Surrogate-model predictions

| formula | symmetry | case | theory | remark | result |
|---|---|---|---|---|---|
| Hf0.5Zr0.5O2 in hafnia's polar orthorhombic form, with Hf and Zr in alternate (001) planes | - | Fe at a site normally held by Zr as a nearest neighbour of a single La atom replacing Zr | ML-predicted HSE06 | shallow levels aren't counted | (-4/-5) level measured from the valence band maximum 5.56 eV |
| α-quartz SiO2 | - | Be_i-Na_i complex | ML-estimated HSE06 | - | reaction energy gain for Be_i(0) + Na_i(+1) → Be_i–Na_i(+1) 0.68 eV |
| β-Ga2O3 | - | Mo on Ga's site next to interstitial F | ML-HSE06 | shallow levels aren't counted | location of ε(0/-1) above the valence band edge 3.62 eV |
| wurtzite AlN | P63mc | Y at an Al site beside As at a N site | estimated HSE06 | - | fixed-charge binding energy (q = 0) -0.19 eV |
| SnO2 | - | +3 state of Fe_int, rutile | estimated HSE06 | - | activation energy for migration 0.74 eV |
| 4H-SiC | - | I_Si–V_Si pair, q = -1 | ML-predicted r2SCAN | - | migration barrier 4.98 eV |
| hexagonal La2O3 | - | single W atom replacing La immediately neighbouring an extra Li atom between lattice sites | ML-estimated HSE06 | - | binding energy of the complex formed via W_La(-3) + Li_i(0) → W_La–Li_i(-3) 1.15 eV |
| β-Si3N4 | - | one I atom in place of a host N atom paired with Zn at a site normally held by Si at nearest-neighbour distance | ML-estimated HSE06 | - | binding energy, neutral complex from neutral partners 8.09 eV |
| wurtzite ZnO | - | In at a site normally held by Zn adjacent to Mn at a site normally held by Zn | ML-HSE06 | - | association energy for In_Zn(+1) + Mn_Zn(0) → In_Zn–Mn_Zn(+1) 0.1 eV |
| Si-I | - | Sb on Si's site next to Se on Si's site | estimated HSE06 | - | binding energy (positive if they attract) (Fermi level at the valence band's top) -0.77 eV |
| bixbyite In2O3 | Ia-3 | nearest-neighbour configuration of Mn at an interstitial site and Be substituting for In | surrogate HSE06 | - | pair binding energy (Be_In(-1) + Mn_i(+1) → Be_In–Mn_i(0)) 1.49 eV |
| HfO2 | Pca21 | Na_Hf substitution paired with Ta substituting for Hf | ML-HSE06 | shallow levels aren't counted | transition level above valence band (-4/-5) 5.7 eV |